ML estimates for materials that may not exist (not calculations)

RhSb₂O₆(103) surface (P4₂/mnm) | ML-r²SCAN | surface energy: 0.90 J/m²
olivine-type NaLuGeO₄(111) surface | ML-r²SCAN | surface energy: 1.24 J/m²
GaPt₃ intermetallic (Pm3̄m), (100) slab | ML-r²SCAN | surface energy: 1.90 J/m²
SiO₂(001) surface (Pbca) | ML-r2SCAN+rVV10 | surface energy: 1.69 J/m²
PdPt₅ intermetallic (P3̄m1), (0001) slab | ML-r²SCAN | surface energy: 1.62 J/m²
KYHfS₄ (potassium yttrium hafnium sulfide) (Pmma), (001) slab | ML-r²SCAN | surface energy: 0.22 J/m²
Sc₈MoIr₁₂O₃ (scandium molybdenum iridium oxide) (P3̄m1), (101̄0) slab | ML-r²SCAN | surface energy: 2.19 J/m²
CrPO₂(OH)₂(100) surface (P2₁/c) | ML-r2SCAN+rVV10 | surface energy: 0.61 J/m²
Sc2Rh5Ir (Pbam), (021) surface | ML-r²SCAN | surface energy: 2.28 J/m²
ZrPdPtGe₂ (zirconium palladium platinum germanide) (P4/nmm), (001) slab | ML-r²SCAN | surface energy: 1.30 J/m²
NiBSe (R-3m), (0001) surface | ML-r2SCAN+rVV10 | surface energy: 0.21 J/m²
calcium ferrite-type SrIn₂O₄(101) surface | ML-r2SCAN+rVV10 | surface energy: 1.60 J/m²